At the ML-HSE06 hybrid DFT level, W4NiTi4Mg3O24 (space group P1, No. 1) shows a static dielectric constant ε0 of 28.9.
According to ML-r2SCAN and r2SCAN+rVV10, BiCsSe2 (space group R-3m, No. 166) has a static dielectric constant ε0 of 39.3.
According to ML-r2SCAN meta-GGA, TiSmO3Cl (space group C2/m, No. 12) has a static dielectric constant ε0 of 22.5.
At the ML-r2SCAN meta-GGA level, K2ScIO6 (space group P63/m) shows a static dielectric constant ε0 of 9.5.
According to ML-r2SCAN and r2SCAN+rVV10, TaCu2AuSe4 (space group P-42m, No. 111) has a static dielectric constant ε0 of 7.2.
At the ML-r2SCAN+U and HSE06 level, Mo2CrLiO8 (space group Pnma, No. 62) shows a static dielectric constant ε0 of 8.2.
According to ML-r2SCANh, In2Zn3Te6 (space group Cm, No. 8) has a static dielectric constant ε0 of 10.9.
According to ML-r2SCAN meta-GGA, Ga5In10Tl9O36 (space group P-3m1, No. 164) has a static dielectric constant ε0 of 17.8.
According to ML-r2SCAN and HSE06, SrGe2O4 (space group P21/c, No. 14) has a static dielectric constant ε0 of 9.0.
According to ML-r2SCAN meta-GGA, Sr2MnGe3P6O24 (space group P1, No. 1) has a static dielectric constant ε0 of 8.6.
At the ML-r2SCAN+U and HSE06 level, GaNiF5 (space group C2221, No. 20) shows a static dielectric constant ε0 of 5.63.
At the ML-HSE06 hybrid DFT level, ordered LuSiI0.75Cl0.25O3 (space group C2/m, No. 12) shows a static dielectric constant ε0 of 8.4.
At the ML-r2SCAN and HSE06 level, Sc3VO7 (space group Amm2) shows a static dielectric constant ε0 of 30.0.
According to ML-r2SCAN, with HSE06's ε∞, Mo2TaYO10 (space group P21/c, No. 14) has a static dielectric constant ε0 of 11.9.
According to ML-r2SCAN and r2SCAN+rVV10, GaCuTeSe (space group I212121, No. 24) has a static dielectric constant ε0 of 12.8.
According to ML-r2SCAN meta-GGA, CsSbClF3 (space group Ibam, No. 72) has a static dielectric constant ε0 of 10.2.